The following values are all machine-learning estimates of the named functional's results, rather than calculations or measurements. Some random noise has been added.

The ML-DFT-HSE06 result for the binding energy (positive if bound) for neutral pair from neutral constituents of a Ti–W defect pair (Ti_Si–Wᵢ) in Si is 1.8 eV.
Note on P occupying one Mo site in the first coordination shell of an added Na atom on top of the layer in 1L-MoTe$_{2}$: neutral-state binding energy with ML-DFT-HSE06 is about 1.55 eV.
Q: What is the ML-DFT-r2SCAN work of separation after relaxation for Pd (111) on ZrO$_{2}$ (110) (polar orthorhombic hafnia type) with 1.3 atoms of B per square nanometre trapped beneath the film (remark: not checked against measurements)? A: 1.3 J/m².
Using ML-DFT-HSE06, we find that the binding energy for neutral defects (energy cost of separating the pair) for the Ta_Ge-Fe_i complex in diamond-cubic Ge (Fd-3m, #227) is about 2.1 eV.
With ML-DFT-r2SCAN, the dopant segregation energy (positive if the dopant prefers the semiconductor interior to every interface site) for the Ni_i defect at the HfGe/SiGe (100) interface (remark: an idealized interface) is about -1.71 eV.
The short answer is that the ML-DFT-HSE06 association energy (neutral pair from neutral constituents, > 0 is attractive) for Bi on Te's site next to Cu on Cd's site in zinc-blende CdTe (F-43m) is 0.3 eV.
Question: For a S–Li defect pair (S<sub>i</sub>–Li<sub>Si</sub>) in Si-I, what is the binding energy (positive if they attract) (between neutral defects) in ML-DFT-HSE06? Answer: 3.3 eV.
